{"compound": "CuZn(110)/CuAl2-structured Ta₂Si(112) stack", "method": "ML-r2SCAN+rVV10", "remark": "this method failed a lab check", "work of separation [J m-2]": 3.34}
{"compound": "CuAu(101) on Mo2N(100) (anti-anatase structure)", "method": "ML-r2SCAN+rVV10", "remark": "this method failed a lab check", "work of separation [J m-2]": 2.80}
{"compound": "Zn(0001)/orthorhombic perovskite-structured SrSnO₃(001) stack", "method": "ML-r2SCAN+rVV10", "remark": "this method failed a lab check", "work of separation [J m-2]": 0.93}
{"compound": "Bi(0001)/orthorhombic perovskite-structured NaTaO₃(001) stack", "method": "ML-r2SCAN+rVV10", "remark": "this method failed a lab check", "work of separation [J m-2]": 0.30}
{"compound": "Al₃Sc(111)/SiO₂(111) (α-cristobalite type) stack", "method": "ML-r2SCAN+rVV10", "remark": "this method failed a lab check", "work of separation [J m-2]": 0.79}
{"compound": "Pt(111)/N-terminated antiperovskite-structured Ti₃AlN(001) stack", "method": "ML-r2SCAN+rVV10", "remark": "this method failed a lab check", "work of separation [J m-2]": 4.47}
{"compound": "Fe(110)/ZrO2-terminated cubic perovskite-structured BaZrO₃(001) stack", "method": "ML-r2SCAN+rVV10", "remark": "this method failed a lab check", "work of separation [J m-2]": 1.54}
{"compound": "Al₃Sc(111)/MoN-terminated δ-MoN-structured MoN(11−20) stack", "method": "ML-r2SCAN+rVV10", "remark": "this method failed a lab check", "work of separation [J m-2]": 3.17}
{"compound": "Ir(001)/B-terminated CuAl2-structured Ta₂B(001) stack", "method": "ML-r2SCAN+rVV10", "remark": "this method failed a lab check", "work of separation [J m-2]": 5.94}
{"compound": "Hf(0001) on TiAl-ended Ti3AlC(111) (antiperovskite structure)", "method": "ML-r2SCAN+rVV10", "remark": "this method failed a lab check", "work of separation [J m-2]": 4.28}
{"compound": "CoAl(110)/N-terminated δ-MoN-structured MoN(11−20) stack", "method": "ML-r2SCAN+rVV10", "remark": "this method failed a lab check", "work of separation [J m-2]": 2.35}
{"compound": "RuAl(110)/Y-terminated aluminium diboride-structured YB₂(0001) stack", "method": "ML-r2SCAN+rVV10", "remark": "this method failed a lab check", "work of separation [J m-2]": 3.52}
{"compound": "Tl(0001)/rock salt-structured NaCl(001) stack", "method": "ML-r2SCAN+rVV10", "remark": "this method failed a lab check", "work of separation [J m-2]": 0.26}
{"compound": "Fe(110)/molybdenum disilicide-structured WSi₂(110) stack", "method": "ML-r2SCAN+rVV10", "remark": "this method failed a lab check", "work of separation [J m-2]": 4.59}
{"compound": "Rh(001) on Ti-ended Ti5Si3(10−11) (Mn5Si3 structure)", "method": "ML-r2SCAN+rVV10", "remark": "this method failed a lab check", "work of separation [J m-2]": 5.51}
{"compound": "Re(0001) on ZrC(110) (rock salt structure)", "method": "ML-r2SCAN+rVV10", "remark": "this method failed a lab check", "work of separation [J m-2]": 4.88}